{"formula": "Y5GeCu4", "sg": "P4/mmm", "xc": "ML-DFT-r2SCAN", "elastic constant (C33) [GPa]": 121}
{"formula": "Hf2Al3Rh", "sg": "R-3m", "xc": "ML-DFT-r2SCAN", "elastic constant (C33) [GPa]": 291}
{"formula": "Eu3Lu13O24", "sg": "C2", "xc": "ML-r2SCAN and HSE06", "elastic constant (C33) [GPa]": 255}
{"formula": "NiMo2O6F2", "sg": "P-3", "xc": "ML-r2SCAN+U+rVV10", "elastic constant (C33) [GPa]": 49}
{"formula": "La6As2In3S", "sg": "C2/m", "xc": "ML-r2SCAN+rVV10", "elastic constant (C33) [GPa]": 79}
{"formula": "ZrTaSnC", "sg": "P-3m1", "xc": "ML-DFT-r2SCAN", "elastic constant (C33) [GPa]": 272}
{"formula": "CuGeAu4F16", "sg": "C2/m", "xc": "ML-r2SCAN+U+rVV10", "elastic constant (C33) [GPa]": 54}
{"formula": "Sr4La6Ti5N15", "sg": "P4/mbm", "xc": "ML-DFT-r2SCAN", "elastic constant (C33) [GPa]": 199}
{"formula": "ScAl5Pd3Rh3", "sg": "P4mm", "xc": "ML-DFT-r2SCAN", "elastic constant (C33) [GPa]": 228}
{"formula": "GaMoRhO6", "sg": "P4_2nm", "xc": "ML-DFT-r2SCAN", "elastic constant (C33) [GPa]": 455}
{"formula": "GdNi2B2", "sg": "C2/c", "xc": "ML-DFT-r2SCAN", "elastic constant (C33) [GPa]": 274}
{"formula": "Ba3Cu", "sg": "P4/mmm", "xc": "ML-DFT-r2SCAN", "elastic constant (C33) [GPa]": 21}
{"formula": "La10Zr2ScIn4", "sg": "P-3m1", "xc": "ML-DFT-r2SCAN", "elastic constant (C33) [GPa]": 79}
{"formula": "ordered Cu2Sn1.5Ge1.5Cl2O4", "sg": "C2", "xc": "ML-DFT-r2SCAN", "elastic constant (C33) [GPa]": 51}
{"formula": "LiAcPH", "sg": "P4/nmm", "xc": "ML-DFT-r2SCAN", "elastic constant (C33) [GPa]": 97}
{"formula": "Mg4NbPt5", "sg": "P4/mmm", "xc": "ML-DFT-r2SCAN", "elastic constant (C33) [GPa]": 188}
{"formula": "AgCd2InS4", "sg": "I-42m", "xc": "ML-r2SCAN+rVV10", "elastic constant (C33) [GPa]": 72}
{"formula": "Ba6MgGe2Pt9", "sg": "Fmmm", "xc": "ML-DFT-r2SCAN", "elastic constant (C33) [GPa]": 105}
{"formula": "NaIn3PIr2O8F5", "sg": "P2_1/m", "xc": "ML-DFT-r2SCAN", "elastic constant (C33) [GPa]": 166}
{"formula": "AgSn2SbO2", "sg": "R3", "xc": "ML-DFT-r2SCAN", "elastic constant (C33) [GPa]": 42}
{"formula": "Zr5Sn2Ge2C2", "sg": "P-42m", "xc": "ML-DFT-r2SCAN", "elastic constant (C33) [GPa]": 210}
{"formula": "Sc8Cu4Si14Ge3Te7", "sg": "I212121", "xc": "ML-DFT-r2SCAN", "elastic constant (C33) [GPa]": 157}
{"formula": "Tm3PtIr2Sn3", "sg": "P-62m", "xc": "ML-DFT-r2SCAN", "elastic constant (C33) [GPa]": 165}
{"formula": "TiCo2Cu", "sg": "P4/mmm", "xc": "ML-DFT-r2SCAN", "elastic constant (C33) [GPa]": 271}
{"formula": "In14Co6Ag12Sn5Rh2", "sg": "P2/m", "xc": "ML-DFT-r2SCAN", "elastic constant (C33) [GPa]": 129}
{"formula": "NbMn2V3(AsO4)6", "sg": "R3", "xc": "ML-r2SCAN+U", "elastic constant (C33) [GPa]": 176}
{"formula": "Cu2HfF8", "sg": "I222", "xc": "ML-DFT-r2SCAN", "elastic constant (C33) [GPa]": 102}
{"formula": "Y3RhZn2", "sg": "P-3m1", "xc": "ML-DFT-r2SCAN", "elastic constant (C33) [GPa]": 135}
{"formula": "Lu2MnCo2Cu2P2", "sg": "Amm2", "xc": "ML-DFT-r2SCAN", "elastic constant (C33) [GPa]": 203}
{"formula": "RbBi", "sg": "I4_1/acd", "xc": "ML-DFT-r2SCAN", "elastic constant (C33) [GPa]": 24}
{"formula": "La2BeAl7Pt6Au", "sg": "P-4m2", "xc": "ML-DFT-r2SCAN", "elastic constant (C33) [GPa]": 186}
{"formula": "WSeS", "sg": "P-3m1", "xc": "ML-r2SCAN+rVV10", "elastic constant (C33) [GPa]": 43}